Machine-learning estimates, not calculations

{"compound": "wurtzite BeO", "system": "Au_int^0", "method": "ML-r2SCAN", "migration barrier [eV]": 0.75}
{"compound": "zinc-blende BAs", "system": "Ge occupying one B site with interstitial H as its nearest neighbour", "method": "ML-HSE06", "neutral complex dissociation energy [eV]": 1.6}
{"compound": "3C-SiC", "system": "substitutional sulfur on the carbon sublattice beside substitutional germanium on the silicon sublattice", "method": "estimated HSE06", "pair binding energy for a Fermi level at the valence band's top [eV]": -0.09}
{"compound": "TaC", "space_group": "Fm-3m", "system": "vacancy-assisted Au on Ta sites (with V_Ta), rock-salt", "method": "estimated r2SCAN", "migration enthalpy [eV]": 4.63}
{"compound": "MgO", "space_group": "Fm-3m", "system": "Al substituting for Mg paired with P on the Mg site", "method": "estimated HSE06", "fixed-charge binding energy for Al_Mg(+1) + P_Mg(-1) → Al_Mg–P_Mg(0) [eV]": 0.79}
{"compound": "cubic Y2O3", "space_group": "Ia-3", "system": "F_O substitution beside Cl replacing an O atom", "method": "ML-predicted HSE06", "association energy for Cl_O(0) + F_O(-1) → Cl_O–F_O(-1) [eV]": 0.4}
{"compound": "orthorhombic Si2N2O", "system": "Na_Si-Zn_Si complex", "method": "ML-HSE06", "remark": "shallow levels aren't counted", "-2/-3 thermodynamic level (from VBM) [eV]": 2.99}
{"compound": "monoclinic HfO2", "space_group": "P21/c", "system": "Cu_Hf substitution next to substitutional Sc on the Hf sublattice", "method": "estimated HSE06", "binding energy with the Fermi level at mid-gap [eV]": -0.18}
{"compound": "α-Al2O3", "space_group": "R-3c", "system": "interstitial C and the P-on-O substitution side by side", "method": "estimated HSE06", "remark": "shallow levels aren't counted", "thermodynamic -1/-3 level above the valence band [eV]": 6.24}
{"compound": "zinc-blende SiGe", "space_group": "F-43m", "system": "B_Si-P_Si complex, an ordered alloy", "method": "ML-predicted HSE06", "complex binding energy, B_Si(-1) + P_Si(+1) → B_Si–P_Si(0) [eV]": 0.28}
{"compound": "bixbyite In2O3", "space_group": "Ia-3", "system": "Lu on In's site next to S on O's site", "method": "ML-estimated HSE06", "binding energy of the complex formed via Lu_In(0) + S_O(+6) → Lu_In–S_O(+6) [eV]": 0.07}
{"compound": "β-Ga2O3", "system": "nearest-neighbour configuration of the La-on-Ga substitution and the Mo_Ga substitutional defect", "method": "surrogate HSE06", "complex binding energy for total charge +3 [eV]": 0.12}
{"compound": "monoclinic ZrO2", "system": "Ga at an O site paired with Mo on the Zr site", "method": "surrogate HSE06", "remark": "shallow levels aren't counted", "transition level above valence band (+3/+2) [eV]": 2.33}
{"compound": "rutile TiO2", "space_group": "P42/mnm", "system": "complex of interstitial Be and interstitial H", "method": "estimated HSE06", "binding energy (positive if they attract) (Be_i(+1) + H_i(0) → Be_i–H_i(+1)) [eV]": 0.09}
{"compound": "Y3Al5O12", "space_group": "Ia-3d", "system": "interstitial Ca atoms in charge state +2, garnet", "method": "ML-estimated r2SCAN", "diffusion barrier [eV]": 1.12}
{"compound": "HfZrO4", "space_group": "Pc", "system": "complex of C substituting for Hf and a Sr atom occupying a Zr site, an ordered alloy", "method": "ML-HSE06", "charge-conserving binding energy for C_Hf(-4) + Sr_Zr(-2) → C_Hf–Sr_Zr(-6) [eV]": -0.36}
{"compound": "silicon", "system": "Sb on Si's site next to Zn on Si's site", "method": "estimated HSE06", "binding energy when E_F lies at mid-gap [eV]": 1.14}
{"compound": "quartz-type GeO2", "system": "complex of a Sc_Ge substitution and a Mn interstitial", "method": "ML-predicted HSE06", "remark": "shallow levels aren't counted", "+1/0 charge-state transition energy above the VBM [eV]": 3.7}
{"compound": "rhombohedral LaAlO3", "space_group": "R-3c", "system": "Nb on La's site next to interstitial Li", "method": "ML-estimated HSE06", "binding energy of the +2 complex [eV]": 0.19}
{"compound": "zinc-blende GaP", "system": "nearest-neighbour pair of the Y-on-Ga substitution and Li on the Ga sublattice", "method": "ML-predicted HSE06", "binding energy (positive if they attract) (Li_Ga(-1) + Y_Ga(0) → Li_Ga–Y_Ga(-1)) [eV]": 0.17}
{"compound": "zinc-blende AlAs", "system": "nearest-neighbour configuration of a single Ga atom replacing Al and the H interstitial", "method": "estimated HSE06", "remark": "shallow levels aren't counted", "transition level above valence band (+1/-1) [eV]": 1.06}
{"compound": "bulk 2H-WSe2", "system": "Co interstitial beside C on the Se site", "method": "ML-HSE06", "remark": "shallow levels aren't counted", "ε(0/-1) − E_V [eV]": 0.73}
{"compound": "rutile SnO2", "space_group": "P42/mnm", "system": "Cl_O-S_O complex", "method": "surrogate HSE06", "remark": "shallow levels aren't counted", "thermodynamic +7/+5 level above the valence band [eV]": 0.3}
{"compound": "wurtzite AlN", "system": "boron at an aluminum site beside arsenic in place of one aluminum atom", "method": "ML-predicted HSE06", "remark": "shallow levels aren't counted", "E_C − ε(0/-2) [eV]": 0.7}
{"compound": "InGaZnO4", "space_group": "P2/m", "system": "substitutional Ba on the Ga site immediately neighbouring one Se atom in place of a host O atom, an ordered alloy", "method": "ML-estimated HSE06", "binding energy of the +3 complex [eV]": 1.83}
{"compound": "bulk 2H-MoS2", "system": "1NN complex of a single Ta atom replacing Mo with Mg at a site normally held by Mo", "method": "surrogate HSE06", "binding energy (positive if they attract) (Mg_Mo(-2) + Ta_Mo(-1) → Mg_Mo–Ta_Mo(-3)) [eV]": -0.93}
{"compound": "beta-Si3N4", "system": "substitutional Ge on the Si site directly beside a single Cr interstitial", "method": "surrogate HSE06", "binding energy (Fermi level at the conduction band's bottom) [eV]": 0.01}
{"compound": "ZrSiO4", "space_group": "I41/amd", "system": "Ta interstitial in the +3 charge state, zircon-type", "method": "ML-estimated HSE06", "kinetic barrier to long-range diffusion [eV]": 0.58}
{"compound": "zinc-blende GaAs", "space_group": "F-43m", "system": "Re_Ga-O_i pair", "method": "surrogate HSE06", "binding energy (positive if they attract) (Re_Ga(-1) + O_i(0) → Re_Ga–O_i(-1)) [eV]": 0.24}
{"compound": "hafnon, HfSiO4", "system": "interstitial sodium beside interstitial cobalt", "method": "ML-HSE06", "association energy for Co_i(+3) + Na_i(+1) → Co_i–Na_i(+4) [eV]": -0.98}
{"compound": "Ge", "space_group": "Fd-3m", "system": "Cu_i [+2], diamond-cubic", "method": "surrogate HSE06", "rate-limiting migration barrier [eV]": 0.21}
{"compound": "diamond", "system": "single K interstitial directly beside the C interstitial", "method": "ML-HSE06", "remark": "shallow levels aren't counted", "location of ε(+1/0) above the valence band edge [eV]": 2.46}